film of P-3m1 CaMg<sub>2</sub>Sb<sub>2</sub>(0001) on Cmcm Sr<sub>2</sub>Ta<sub>2</sub>O<sub>7</sub>(010)
functional: ML-r2SCAN+rVV10 with HSE06 band edges
valence band offset of CaMg<sub>2</sub>Sb<sub>2</sub> with respect to Sr<sub>2</sub>Ta<sub>2</sub>O<sub>7</sub>: 4.34 eV

InSb/In0.625Al0.0625Ga0.3125As on GaSb(001)
functional: ML-HSE06 with spin–orbit coupling
remark: this method failed a lab check
valence band offset of InSb with respect to In<sub>0.625</sub>Al<sub>0.0625</sub>Ga<sub>0.3125</sub>As: 0.79 eV

melt-quenched amorphous Ag<sub>0.06</sub>Ge<sub>0.12</sub>S<sub>0.82</sub>
functional: ML-r2SCAN with HSE06's shift
remark: a learned potential made the glass; this method failed a lab check
predicted Tauc gap: 1.89 eV

hexagonal BiAuSr [P6<sub>3</sub>/mmc, No. 194], (10-12) face
functional: ML-DFT (r2SCAN)
WF: 3.52 eV